ML estimates for known or invented materials:

Ru in the Ta matrix (T = 800 K); ML-r2SCAN meta-GGA; grain boundary segregation free energy: -0.43 eV
Ba2Au7In (P-4m2, #115); ML-r2SCAN meta-GGA; estimated energy band gap: 0.00 eV
Sb3Hf/a-HfO2 stack, with 2 interfacial O atoms per nm²; ML-r2SCAN meta-GGA (remark: a learned potential made the glass; this method failed a lab check); effective work function of the metal on the dielectric: 4.25 eV
Cu2Ta2O7 (C2/m, #12), oxygen vacancy defect (Vac_O); ML-r2SCAN with HSE06 band edges (remark: further charges may be stable); (0/-) thermodynamic transition level above the valence band edge: 3.09 eV